Machine-learning estimates, not calculations

| compound | theory | remark | work of separation [J/m²] |
|---|---|---|---|
| P213 PdGa (100) on a Fm-3m niobium carbide (100) substrate | ML-predicted r2SCAN+rVV10 | - | 1.67 |
| I4/mcm diiron boride (101) on a Fm-3m PaAs (100) substrate | ML-predicted r2SCAN+rVV10 | - | 3.45 |
| P4/mmm CoPt (001) on a Fm-3m lithium bromide (100) substrate | ML-predicted r2SCAN+rVV10 | this method failed a lab check: work of separation | 0.83 |
| Pc Ag2ZnSiS4(010) on P42/mnm SnO2(100) | ML-predicted r2SCAN+rVV10 | - | 0.48 |
| C2/m TaSb2(001) on P63/mmc Co(0001) | ML-predicted r2SCAN+rVV10 | - | 3.74 |
| P-3m1 Ge2As2Te5(0001) on P42/nmc ZrO2(100) | ML-predicted r2SCAN+rVV10 | - | 0.49 |
| P63/mmc Ta2AlC (0001) on a P63mc gallium nitride (0001)A substrate | ML-predicted r2SCAN+rVV10 | this method failed a lab check: work of separation | 4.81 |
| P63/mmc hafnium (0001) on a P4/mmm Sr2Nb5O9 (001) substrate | ML-predicted r2SCAN+rVV10 | - | 2.52 |